1L-MoSSe (Se side down)/Mg (10-10) interface by ML-r2SCAN+rVV10 with HSE06 band edges (remark: this method failed a lab check) => n-type Schottky barrier 0.55 eV
monolayer PbI2 on RuAl(110) by ML-r2SCAN+rVV10 with HSE06 band edges (remark: this method failed a lab check) => n-type Schottky barrier 0.72 eV
1L-ZrS2/Co (10-10) interface by ML-r2SCAN+rVV10 with HSE06 band edges (remark: this method failed a lab check) => n-type Schottky barrier 0.50 eV
1L-GeS/NiSi2 (110) interface by ML-r2SCAN+rVV10 with HSE06 band edges (remark: this method failed a lab check) => n-type Schottky barrier 1.22 eV
1L-PdSe2/Ga (010) interface by ML-r2SCAN+rVV10 with HSE06 band edges (remark: this method failed a lab check) => n-type Schottky barrier 0.93 eV
1L-Bi2Se3/graphite interface by ML-r2SCAN+rVV10 with HSE06 band edges (remark: this method failed a lab check) => n-type Schottky barrier -0.61 eV
monolayer PdSe2 on Ti2CCl2 by ML-r2SCAN+rVV10 with HSE06 band edges (remark: this method failed a lab check) => n-type Schottky barrier 1.02 eV
1L-ZrSe3/PdTe2 interface by ML-r2SCAN+rVV10 with HSE06 band edges (remark: this method failed a lab check) => n-type Schottky barrier 0.41 eV